Calculated results with some random noise added

4H-silicon carbide, P_Si-V_C complex by approximate HSE06 → binding energy (P_Si^{1+} + V_C^{1-} -> (P_Si-V_C)^{0}, positive means attraction) 1.21 eV
monoclinic hafnia, Si_Hf-Ti_Hf complex by approximate HSE06 → binding energy (Si_Hf^{1-} + Ti_Hf^{1-} -> (Si_Hf-Ti_Hf)^{2-}, positive means attraction) 0.01 eV
GaN (gallium(III) nitride), Fe_Ga-Ga_i complex by approximate HSE06 (remark: Fe_Ga–Ga_i(+3) has rearranged away from the named sites) → binding energy (Fermi level at the valence band maximum, positive means attraction) 1.51 eV
Si (silicon), P_Si-P_Si complex by approximate HSE06 → binding energy (Fermi level at the conduction band minimum, positive means attraction) 0.16 eV